A fitted model's guesses for real and hypothetical materials (not simulated directly):

At the ML-r2SCAN+rVV10 level, amorphous Zr69Al31 oxide (remark: a learned potential made the glass) shows an energy of formation from the elements of -3.54 eV per atom.
At the ML-r2SCAN+rVV10 level, As2Se3 (010) on a CaSc2O4 (001) substrate, fit 2 (remark: this method failed a lab check) shows a work of separation W_sep of 0.48 J m-2.
At the ML-hybrid DFT (HSE06) level, amorphous Te-Se-As (30 at.% Se and 26 at.% As, balance Te) (remark: a learned potential made the glass) shows a predicted energy gap excluding band tails of 1.53 eV.
According to ML-DFT (r2SCAN), the (104) surface of Mo5W3 (P4/mmm) has an E_vac − EF of 4.66 eV.
According to ML-DFT (r2SCAN), SrZrF6 (strontium hexafluorozirconate) (P-31c) (absolute temperature 300 K) has a phonon thermal conductivity of the isotopically pure crystal of 0.96 W/m-K.
According to ML-r2SCAN+rVV10 with HSE06 band edges, a film of Pt (111) on ZrSiO4 (100) has an n-type barrier height of 2.81 eV.
According to ML-DFT (r2SCAN), Ag and Ba on each other's sites in BaAg2S2 (I4/mmm) (charge: 0) has an energy required to interchange two atoms on nearby lattice sites of 2.62 eV.
At the ML-DFT (r2SCAN) level, CaVSr8B2 (P6/mmm) shows a ħω_p of 1.67 eV.
According to ML-DFT (r2SCAN), HfIr3 in contact with Si (110), with Ge segregation has an interfacial energy σ of -0.12 J m-2.
At the ML-DFT (r2SCAN) level, GaBiTe3O9 (C2) shows a CBM effective mass of 1.64 m₀.
According to ML-r2SCAN+rVV10, Si/S site exchange in Cs6SiS4 (P6_3mc) (charge: 0) has an energy required to interchange two atoms on nearby lattice sites of 2.74 eV.
At the ML-DFT (r2SCAN) level, ScPt4Mg2Fe (R-3m) shows a ΔEf of -0.83 eV per atom.